Surrogate-model predictions for possibly hypothetical materials:

We ran ML-r²SCAN on MgIn2TeS6 in C2/c and found that its estimated band gap is 1.63 eV.
When AcGdBi2TeBr2O4 in P-1 is calculated with ML-HSE, the estimated band gap is 1.63 eV.
We ran ML-r²SCAN+rVV10 with HSE06 band edges on a MoB₂ (01-12) (R-3m)/Cd₂GeAs₄ (100) (Pnma) Schottky contact (remark: this method failed a lab check) and found that its electron barrier is 0.52 eV.
We ran ML-r²SCAN on ReSi on amorphous HfO2 (remark: a learned potential made the glass; this method failed a lab check) and found that its effective work function is 3.94 eV.
When the (103) HfZrAu surface in P4/mmm is calculated with an ML model of the study of adsorption in HSE06 (starting from r²SCAN's structures), the adsorption energy of H by HSE06 is -1.11 eV.
We ran ML-r²SCAN on Sr2TbSbO6 in P21/c (at 300 K) and found that its isotopically pure lattice thermal conductivity is 3.4 W/(m K).
We ran ML-r²SCAN on amorphous cobalt-phosphorus alloy (73 at.% Co and 27 at.% P) (remark: a learned potential made the glass) and found that its formation energy is -0.18 eV/atom.
When PuMnGe in P63/mmc is calculated with ML-r²SCAN, the bulk modulus is 72 GPa.
When Co2AsS2 in P63/mmc is calculated with ML-r²SCAN+rVV10, the shear modulus is 40.1 GPa.
When the (100) Sr₃Bi₂(PO₄)₄ surface in C2/c (from the bulk band edges) is calculated with ML-HSE, the ionization potential is 6.68 eV.
When Rh (001) deposited on C (110) (diamond type) is calculated with ML-r²SCAN+rVV10 with HSE06 band edges, the electron barrier is 4.10 eV.
We ran ML-r²SCAN on BaTa/amorphous SiO₂ (remark: a learned potential made the glass) and found that its unrelaxed work of separation is 2.51 J/m².